Surrogate-model predictions

alpha-Al2O3 (R-3c), Li on Al's site next to Ta on Al's site
functional: ML-HSE06
remark: shallow levels aren't counted
transition level above valence band (-1/-2): 6.88 eV

monoclinic HfO2 (P21/c), complex of interstitial hydrogen and interstitial manganese
functional: ML-HSE06
remark: shallow levels aren't counted
transition level above valence band (+1/0): 3.64 eV

ordered Hf0.5Zr0.5O2 (Pc), complex of substitutional beryllium on the hafnium site and substitutional lanthanum on the zirconium site, an ordered alloy
functional: estimated HSE06
remark: shallow levels aren't counted
transition level above valence band (-1/-3): 1.86 eV

wurtzite AlN (P63mc), Mn on Al's site next to Si on Al's site
functional: estimated HSE06
remark: shallow levels aren't counted
transition level above valence band (+3/+2): 0.03 eV

3C-SiC, complex of substitutional aluminum on the carbon site and interstitial manganese
functional: ML-estimated HSE06
remark: shallow levels aren't counted
transition level above valence band (+1/0): 1.75 eV

α-quartz SiO2 (P3221), complex of substitutional nitrogen on the oxygen site and substitutional selenium on the oxygen site
functional: ML-HSE06
remark: shallow levels aren't counted
transition level above valence band (+2/+1): 1.07 eV

monoclinic ZrO2 (P21/c), Al on Zr's site next to Mn on Zr's site
functional: surrogate HSE06
remark: shallow levels aren't counted
transition level above valence band (-3/-4): 5.18 eV